Formula; Space group; Functional; Result
V2GeSiAs2; P21/m; ML-r2SCAN; light transmittance τ_v of a 10 nm layer 16.7 %
Cd2Ca2P2Te; R-3m; ML-r2SCAN; V/N 25.2 Å^3/atom
KZnAu3(CN)6; P312; ML-r2SCAN; modulus of elasticity 19.6 GPa
Mg2NaRbP2; P-3m1; ML-r2SCAN; m_e* along c 0.37 m_0